Surrogate-model predictions

crystal	functional	remark	work of interfacial separation [J/m²]
cubic NbC(100)/cubic CdTe(110)	surrogate r2SCAN+rVV10	this method failed a lab check: work of separation	0.65
oP10-CrB4(100)/tetragonal BaWO4(101)	surrogate r2SCAN+rVV10	this method failed a lab check: work of separation	1.64
cubic LuMg(110)/rutile-type IrO2(101)	surrogate r2SCAN+rVV10	-	5.46
Fddd TiGe2(111) on P-3m1 MgAl2C2(0001)	surrogate r2SCAN+rVV10	this method failed a lab check: work of separation	1.15
hexagonal PtSb(10-10)/trigonal Ti2O(01-11)	surrogate r2SCAN+rVV10	-	2.38
Pm-3m HfIr3(100) on Amm2 BaTiO3(100)	surrogate r2SCAN+rVV10	this method failed a lab check: work of separation	3.44
Pmmn Cu3Al(021) on Pnma BaCu2Se2(100)	surrogate r2SCAN+rVV10	this method failed a lab check: work of separation	1.99
tetragonal Cu2HgGeS4(001)/orthorhombic CaSnO3(100)	surrogate r2SCAN+rVV10	-	0.78
P63/mcm Y5Si3(0001) on P63/mmc MoSe2(0001)	surrogate r2SCAN+rVV10	this method failed a lab check: work of separation	1.14
Pm-3m NbO(110) on P63/mmc V2AlC(0001)	surrogate r2SCAN+rVV10	-	2.34
anticotunnite Cs2S(001)/loellingite FeAs2(010)	surrogate r2SCAN+rVV10	-	0.43
chalcopyrite CuAlTe2(001)/orthorhombic InS(100)	surrogate r2SCAN+rVV10	-	0.16
Pnma Pt2Ge3(100) on P63/mmc PtSb(10-10)	surrogate r2SCAN+rVV10	-	1.65
P63/mmc Ta2GaC(0001) on I41/a AgTcO4(101)	surrogate r2SCAN+rVV10	this method failed a lab check: work of separation	3.93
body-centered cubic V(110)/monoclinic Ta6S(100)	surrogate r2SCAN+rVV10	-	4.27
P6/mmm YB2(11-20) on Fm-3m RbCl(110)	surrogate r2SCAN+rVV10	this method failed a lab check: work of separation	0.54
hexagonal TaB2(0001)/hexagonal GaN(0001)A	surrogate r2SCAN+rVV10	this method failed a lab check: work of separation	4.66
cubic YPt3(111)/cubic ZnAl2O4(111)	surrogate r2SCAN+rVV10	this method failed a lab check: work of separation	3.13
cubic SrTl(100)/body-centered cubic Nb(100)	surrogate r2SCAN+rVV10	-	2.32
P63/mmc Os(0001) on Im-3m Na(100)	surrogate r2SCAN+rVV10	-	1.72
hexagonal AlN(11-20)/orthorhombic BaBr2(001)	surrogate r2SCAN+rVV10	-	0.55
tetragonal Co2B(101)/orthorhombic FeAl6(001)	surrogate r2SCAN+rVV10	-	4.22
Fm-3m Pd(100) on R-3m Ba3V2O8(0001)	surrogate r2SCAN+rVV10	this method failed a lab check: work of separation	0.6
B1 TbTe(100)/monoclinic BiSe2(10-1)	surrogate r2SCAN+rVV10	this method failed a lab check: work of separation	1.16